Estimated by a model fitted to DFT

[estimated r2SCAN+rVV10] Sr4As2O (001) covered by MgCu2 (110) (remark: this method failed a lab check: work of separation): W_sep = 1.46 J/m²
[estimated r2SCAN+rVV10] P42/mnm CoGa3(111) on R-3m Bi3Se4(0001): W_sep = 0.91 J/m²
[estimated r2SCAN+rVV10] WTe2 (001) covered by Bi2Ru2O7 (111): W_sep = 0.69 J/m²
[estimated r2SCAN+rVV10] Sr3GeO (010) covered by YSi (001) (remark: this method failed a lab check: work of separation): W_sep = 1.15 J/m²
[estimated r2SCAN+rVV10] TmTl (110) covered by TiTc (111): W_sep = 3.14 J/m²
[estimated r2SCAN+rVV10] WC (11-20) covered by TaP (101): W_sep = 3.73 J/m²
[estimated r2SCAN+rVV10] I-42d CaGeN2(100) on I-42d ZnGeP2(100): W_sep = 1.95 J/m²
[estimated r2SCAN+rVV10] orthorhombic perovskite-structured YAlO3 (001)–Pt (111) interface (remark: this method failed a lab check: a work of adhesion's change between two substrates): W_sep = 1.47 J/m²
[estimated r2SCAN+rVV10] TiSe2 (0001) covered by Pt2Si3 (0001): W_sep = 0.72 J/m²
[estimated r2SCAN+rVV10] BaSnO3 (110) covered by CdGeAs2 (101): W_sep = 0.83 J/m²
[estimated r2SCAN+rVV10] Pm-3m HoHg(111) on P63/mmc Nb2AlC(0001): W_sep = 3.28 J/m²
[estimated r2SCAN+rVV10] Imma BaAg2(011) on P4/nmm LaCuOSe(101) (remark: this method failed a lab check: work of separation): W_sep = 0.84 J/m²
[estimated r2SCAN+rVV10] Cu3TaTe4 (110) covered by cubic HfO2 (110): W_sep = 0.79 J/m²
[estimated r2SCAN+rVV10] Im-3m Ta(110) on I4/mmm WSi2(101): W_sep = 4.52 J/m²
[estimated r2SCAN+rVV10] P63/mcm Zr5Al3C(10-10) on P-6m2 MoP(10-10): W_sep = 3.35 J/m²
[estimated r2SCAN+rVV10] fluorite-structured SrF2 (111)–Os (0001) interface (remark: this method failed a lab check: a work of adhesion's change between two substrates): W_sep = 0.56 J/m²